Surrogate-model predictions

Compound, Functional, Remark, Result
NiB(010) [Cmcm] on a HfTe₂(0001) [P-3m1] substrate, surrogate r²SCAN+rVV10, -, separation work 0.67 J/m2
Pt(001) coating on B-terminated ReB₂(0001), surrogate r²SCAN+rVV10, "this method has passed no lab check, and failed one on pairs that react", ideal work of separation (W_sep) 3.56 J/m2
Co(0001) on Zr-ended CaZrO3(010) (orthorhombic perovskite structure), surrogate r²SCAN+rVV10, this method failed a lab check: a work of adhesion's change between two substrates, ideal work of separation (W_sep) 1.5 J/m2
Im-3m Mo(110) on Pm-3m Ca3PN(110), surrogate r²SCAN+rVV10, this method failed a lab check: work of separation, separation work 1.06 J/m2
InBi(001) [P4/nmm] on a W(110) [Pm-3n] substrate, surrogate r²SCAN+rVV10, -, separation work 2.65 J/m2
TiAl(110) [P4/mmm] on a Ga(111) [Cmce] substrate, surrogate r²SCAN+rVV10, -, separation work 2.47 J/m2
TaO₂(100) [P4₂/mnm] on a NbSi₂(10-10) [P6₂22] substrate, surrogate r²SCAN+rVV10, -, separation work 2.04 J/m2
TaIrTe₄(001) [Pmn2₁] on a ScSi(001) [Cmcm] substrate, surrogate r²SCAN+rVV10, -, separation work 0.76 J/m2
ZrRu(110) [Pm-3m] on a TiO₂(112) [I4₁/amd] substrate, surrogate r²SCAN+rVV10, this method failed a lab check: work of separation, separation work 2.01 J/m2
P63/mmc Ti2GaN(0001) on Pmmn RuB2(100), surrogate r²SCAN+rVV10, -, separation work 4.92 J/m2
Pr(0001) [P6₃/mmc] on a CuAlS₂(110) [I-42d] substrate, surrogate r²SCAN+rVV10, this method failed a lab check: work of separation, separation work 1.82 J/m2
Al(110) [Fm-3m] on a Sr₃GeO(100) [Pnma] substrate, surrogate r²SCAN+rVV10, this method failed a lab check: work of separation, separation work 1.43 J/m2